Surrogate-model predictions for known or invented materials (not calculations)

[ML-r2SCAN+rVV10 with HSE06 band edges] cubic Xe(100) grown on orthorhombic CsO(010), fit 2: valence band lineup (Xe measured from CsO) = -4.7 eV
[ML-r2SCAN+rVV10 with HSE06 band edges] R-3 BiI3(0001) on P63/mmc BN(0001): valence band lineup (BiI3 measured from BN) = 0.1 eV